crystal  theory  remark  E_c(β-Al1.25In0.5Ga0.25O3) - E_c(β-Al0.75In0.5Ga0.75O3) [eV]
β-Al0.75In0.5Ga0.75O3/β-Al1.25In0.5Ga0.25O3 heterostructure, (001) orientation, at the in-plane lattice constant of β-Al0.5In0.25Ga1.25O3  an ML model of a dielectric-dependent hybrid + SOC  this method failed a lab check  0.39